# Learned estimates of DFT results for real and hypothetical materials

## monoclinic arsenic trisulfide [P2_1/c, no. 14]
ML-r2SCAN+rVV10 results
formation energy: -0.19 eV/atom

## monoclinic Ag2 Ge1 Hg1 Se1 Te3 [Cm, no. 8], point defect Na_i
an ML model of the study of a defect (r2SCAN+rVV10, against HSE06's band edges) results
remark: further charges may be stable
defect's formation energy in mid-gap, under the growth that favours it: 0.74 eV

## monoclinic Al2 Ca5 O14 Si3 [C2/c, no. 15], (010) facet
ML-r2SCAN results
surface energy: 1.29 J/m2

## RbCrSi2Te6 [C2/m]
ML-r2SCAN+rVV10 results
predicted band gap: 0.80 eV

## ZnS1−xSex (x = 0.5625)/In0.625Al0.0625Ga0.3125As0.625P0.375 grown on GaAs(001)
ML-HSE06 + SOC results
remark: this method failed a lab check
hole barrier from the first layer into the second: -1.03 eV

## interface between aluminum(001) and hafnium nitride (001) (rock salt structure)
ML-r2SCAN+rVV10 results
remark: this method failed a lab check
work of separation: 2.12 J/m²

## AlxGa1−xN (x = 0.625)/In0.375Al0.5625Ga0.0625N grown on GaN(10−10)
ML-HSE06 + SOC results
remark: this method failed a lab check
electron barrier from the first layer into the second: -1.05 eV

## orthorhombic strontium pyrotantalate [Cmcm, no. 63]
ML-r2SCAN results
electron effective mass: 0.90 m_e

## orthorhombic Ir2 Si3 Zr3 [Cmcm, no. 63]
ML-r2SCAN results
bulk modulus: 188 GPa

## amorphous Bi62La24Hf14 oxide
ML-r2SCAN with HSE06's shift results
remark: a learned potential made the glass; this method failed a lab check
predicted Tauc gap: 3.22 eV

## Ca4V2O9 [P21/c]
ML-r2SCAN results
remark: without LO-TO splitting
highest zone-center phonon: 917 cm-1

## orthorhombic lead fluoride [Pnma, no. 62], (100) facet, from the bulk band edges
ML-r2SCAN+rVV10 results
ionization potential: 7.23 eV

## tetragonal Co1 Ga1 H1 Nd1 [P4/nmm, no. 129], (112) facet
ML-r2SCAN results
surface energy: 1.24 J/m2

## gallium arsenide (111)B/copper antimony disulfide (001) junction
ML-r2SCAN+rVV10 with HSE06 band edges results
valence offset (film less substrate): 0.94 eV

## tetragonal Al3 F8 [I4/mmm, no. 139]
ML-r2SCAN results
electronic permittivity by r2SCAN: 1.95

## trigonal Al3 Te2 [P-3m1, no. 164], (0001) facet
ML-BEEF-vdW, on RPBE's structures results
adsorption energy of CO by BEEF-vdW: 0.00 eV